Surrogate-model predictions

estimated r²SCAN+rVV10 gives Fm$\bar{3}$m SrS(100) with a Cmcm NiB(110) overlayer (remark: this method failed a lab check: work of separation) a work per unit area to separate the interface into two free surfaces of 1.09 J m-2.

estimated r²SCAN+rVV10 predicts that I$\bar{4}$2d CuGaS$_2$(101) with a Cmcm SrSn(001) overlayer (remark: this method failed a lab check: work of separation) has a work per unit area to separate the interface into two free surfaces of 1.44 J m-2.

estimated r²SCAN+rVV10 predicts that P4$_2$/n Nb$_3$Si(100) with a Pm$\bar{3}$m Sc$_3$InN(100) overlayer has a work per unit area to separate the interface into two free surfaces of 2.94 J m-2.

estimated r²SCAN+rVV10 predicts that P6$_3$/mmc Ti$_2$AlC(0001) with a Fm$\bar{3}$m HfB$_{12}$(100) overlayer has a work per unit area to separate the interface into two free surfaces of 5.26 J m-2.

estimated r²SCAN+rVV10 predicts that Imma BaAg2(121) on P42/nmc ZrO2(100) (remark: this method failed a lab check: work of separation) has a work per unit area to separate the interface into two free surfaces of 0.94 J m-2.

estimated r²SCAN+rVV10 predicts that Fm$\bar{3}$m Ir(100) with a P6/mmm SrPd$_5$(0001) overlayer has a work per unit area to separate the interface into two free surfaces of 4.7 J m-2.

estimated r²SCAN+rVV10 gives P6$_3$/mmc Hf$_2$S(10$\bar{1}$0) with an Im$\bar{3}$m Mo(110) overlayer a work per unit area to separate the interface into two free surfaces of 3.73 J m-2.

estimated r²SCAN+rVV10 gives Pm$\bar{3}$m NiAl(110) with a P$\bar{6}$m2 TaN(10$\bar{1}$1) overlayer a work per unit area to separate the interface into two free surfaces of 3.71 J m-2.

estimated r²SCAN+rVV10 gives R$\bar{3}$m Ti$_5$Al$_2$C$_3$(0001) with a P6$_3$/mmc Tb(10$\bar{1}$0) overlayer a work per unit area to separate the interface into two free surfaces of 2.8 J m-2.

estimated r²SCAN+rVV10 gives P-3m1 PtSe2(0001) on P42/mnm SnO2(100) (remark: this method failed a lab check: work of separation) a work per unit area to separate the interface into two free surfaces of 0.4 J m-2.

estimated r²SCAN+rVV10 gives P4/mmm CuAu(101) with a C2/m CuAl(10$\bar{1}$) overlayer a work per unit area to separate the interface into two free surfaces of 2.77 J m-2.

estimated r²SCAN+rVV10 predicts that Pm$\bar{3}$m ScPt(110) with a Fm$\bar{3}$m Pt(100) overlayer has a work per unit area to separate the interface into two free surfaces of 4.74 J m-2.

estimated r²SCAN+rVV10 gives Fd$\bar{3}$m LaRu$_2$(111) with a Cmcm SrSn(001) overlayer a work per unit area to separate the interface into two free surfaces of 1.69 J m-2.

estimated r²SCAN+rVV10 gives CuAu(101) in contact with orthorhombic perovskite-structured YAlO$_3$(100) (remark: this method failed a lab check: a work of adhesion's change between two substrates) a reversible work per unit area to separate the interface into two free surfaces of 1.08 J m-2.

estimated r²SCAN+rVV10 gives Pnnm CaCl$_2$(110) with a R$\bar{3}$m RbHoS$_2$(10$\bar{1}$4) overlayer a work per unit area to separate the interface into two free surfaces of 0.65 J m-2.

estimated r²SCAN+rVV10 gives Pm$\bar{3}$m LuPd(100) with a Fm$\bar{3}$m GdSb(100) overlayer a work per unit area to separate the interface into two free surfaces of 2.05 J m-2.

estimated r²SCAN+rVV10 predicts that Fd$\bar{3}$m Mg$_2$GeO$_4$(111) with a C2/c BiO$_2$(100) overlayer has a work per unit area to separate the interface into two free surfaces of 2.07 J m-2.

estimated r²SCAN+rVV10 gives I4/mmm ZrAl$_3$(101) with an Ibam Ti$_6$Ge$_5$(011) overlayer a work per unit area to separate the interface into two free surfaces of 2.96 J m-2.

estimated r²SCAN+rVV10 predicts that Au(001) in contact with cubic perovskite-structured SrVO$_3$(110) (remark: this method has passed no lab check, and failed one on pairs that react) has a reversible work per unit area to separate the interface into two free surfaces of 0.85 J m-2.

estimated r²SCAN+rVV10 gives P63/mmc Os(10-11) on Fd-3m YPt2(110) a work per unit area to separate the interface into two free surfaces of 3.94 J m-2.

estimated r²SCAN+rVV10 gives P4$_1$2$_1$2 TeO$_2$(110) with a Pnma Ca$_2$GeO$_4$(100) overlayer a work per unit area to separate the interface into two free surfaces of 0.84 J m-2.

estimated r²SCAN+rVV10 predicts that Im-3m Na(110) on I-42d CdSnAs2(110) (remark: this method failed a lab check: work of separation) has a work per unit area to separate the interface into two free surfaces of 1.2 J m-2.

estimated r²SCAN+rVV10 gives CuPd(110) in contact with Nb-terminated aluminium diboride-structured NbB$_2$(0001) (remark: this method has passed no lab check, and failed one on pairs that react) a reversible work per unit area to separate the interface into two free surfaces of 4.76 J m-2.

estimated r²SCAN+rVV10 predicts that Pnnm OsP$_2$(101) with an Im$\bar{3}$m Na(100) overlayer (remark: this method failed a lab check: work of separation) has a work per unit area to separate the interface into two free surfaces of 1.39 J m-2.

estimated r²SCAN+rVV10 predicts that Pm-3m Ni3Si(111) on Cmcm YGe(010) has a work per unit area to separate the interface into two free surfaces of 3.04 J m-2.

estimated r²SCAN+rVV10 predicts that P4/mmm CoPt(001) on P63/mmc SrCuAs(10-10) (remark: this method failed a lab check: work of separation) has a work per unit area to separate the interface into two free surfaces of 2.14 J m-2.

estimated r²SCAN+rVV10 predicts that Zn(0001) in contact with FeB-structured TiSi(210) (remark: this method has passed no lab check, and failed one on pairs that react) has a reversible work per unit area to separate the interface into two free surfaces of 1.91 J m-2.

estimated r²SCAN+rVV10 gives F$\bar{4}$3m AlP(111)B with an I4$_1$/amd Sn(101) overlayer (remark: this method failed a lab check: work of separation) a work per unit area to separate the interface into two free surfaces of 1.02 J m-2.

estimated r²SCAN+rVV10 predicts that Mo(110) on CaF2(110) (fluorite structure) (remark: this method failed a lab check: a work of adhesion's change between two substrates) has a reversible work per unit area to separate the interface into two free surfaces of 0.66 J m-2.

estimated r²SCAN+rVV10 predicts that P4/mmm CoPt(101) on Pm-3m YbIn(111) has a work per unit area to separate the interface into two free surfaces of 2.97 J m-2.

estimated r²SCAN+rVV10 predicts that R$\bar{3}$m LiPb(10$\bar{1}$1) with an I4/mmm Gd$_2$BiO$_2$(101) overlayer has a work per unit area to separate the interface into two free surfaces of 1.13 J m-2.

estimated r²SCAN+rVV10 gives Pnma MoO$_3$(100) with an I4/mcm Ir$_3$Si(101) overlayer (remark: this method failed a lab check: work of separation) a work per unit area to separate the interface into two free surfaces of 1.12 J m-2.